Q: What does ML-HSE06 with spin–orbit coupling give for Si0.53125Ge0.46875/Al0.0625Ga0.9375As0.75Sb0.25 on In0.35Ga0.65As(110) (remark: this method failed a lab check)?
A: The hole barrier from the first layer into the second is 0.10 eV.

Q: What does ML-HSE06 with spin–orbit coupling give for the Al₀.₈₁₂₅In₀.₁₈₇₅As/Ga₀.₈₁₂₅In₀.₁₈₇₅Sb interface, coherently strained to (001)-oriented In₀.₁₂₅Ga₀.₈₇₅Sb (remark: this method failed a lab check)?
A: The hole barrier from the first layer into the second is -0.74 eV.

Task: estimate the ML-HSE06 with spin–orbit coupling result for the GaSb₀.₃₇₅P₀.₆₂₅/In₀.₁₈₇₅Al₀.₁₂₅Ga₀.₆₈₇₅As interface, coherently strained to (001)-oriented InP (remark: this method failed a lab check).
Answer: hole barrier from the first layer into the second 0.26 eV

Q: What does ML-HSE06 with spin–orbit coupling give for In0.5625Al0.0625Ga0.375As/In0.3125Al0.6875P on GaAs(001) (remark: this method failed a lab check)?
A: The hole barrier from the first layer into the second is 0.96 eV.

Task: estimate the ML-HSE06 with spin–orbit coupling result for the CdSe/CdTe interface, coherently strained to (001)-oriented AlAs₀.₃₇₅Sb₀.₆₂₅ (remark: this method failed a lab check).
Answer: hole barrier from the first layer into the second -1.04 eV

Q: What does ML-HSE06 with spin–orbit coupling give for the Si₀.₄₆₈₇₅Ge₀.₄₆₈₇₅Sn₀.₀₆₂₅/Al₀.₄₃₇₅Ga₀.₅₆₂₅As₀.₃₇₅P₀.₆₂₅ interface, coherently strained to (001)-oriented Ge (remark: this method failed a lab check)?
A: The hole barrier from the first layer into the second is 0.66 eV.

Q: What does ML-HSE06 with spin–orbit coupling give for the In₀.₄₃₇₅Al₀.₁₈₇₅Ga₀.₃₇₅As/AlP₀.₃₇₅As₀.₆₂₅ interface, coherently strained to (001)-oriented GaAs (remark: this method failed a lab check)?
A: The hole barrier from the first layer into the second is 0.74 eV.

Task: estimate the ML-HSE06 with spin–orbit coupling result for the In₀.₃₇₅Al₀.₃₇₅Ga₀.₂₅As₀.₈₁₂₅P₀.₁₈₇₅/Al₀.₇₅In₀.₂₅As interface, coherently strained to (001)-oriented InP (remark: this method failed a lab check).
Answer: hole barrier from the first layer into the second 0.12 eV